Machine-learning estimates, not calculations

film of TiAlN2(110) [rock salt (100)] on Co2AlSi2(01-11) / ML-predicted r2SCAN+rVV10 / ideal work of separation: 1.62 J/m^2